Task: estimate the ML-r²SCAN result for a-SiO2/(Ag,Ca)Ox/a-HfO2 (Ag:Ca = 50:50 in the interlayer) (remark: a learned potential made the glass; this method failed a lab check; the HfO2 is largely crystalline).
Answer: Vth shift -1.032 V

Task: estimate the ML-r²SCAN result for a-SiO2/(Ti,Cs)Ox/a-HfO2 (Ti:Cs = 75:25 in the interlayer) (remark: a learned potential made the glass; this method failed a lab check; the HfO2 is largely crystalline).
Answer: Vth shift -0.651 V

Task: estimate the ML-r²SCAN result for a-SiO2/(Ga,Ce)Ox/a-HfO2 (Ga:Ce = 75:25 in the interlayer) (remark: a learned potential made the glass; this method failed a lab check; the HfO2 is largely crystalline).
Answer: Vth shift -0.109 V

Task: estimate the ML-r²SCAN result for a-SiO2/(Na,V)Ox/a-HfO2 (Na:V = 75:25 in the interlayer) (remark: a learned potential made the glass; this method failed a lab check; the HfO2 is largely crystalline).
Answer: Vth shift -1.340 V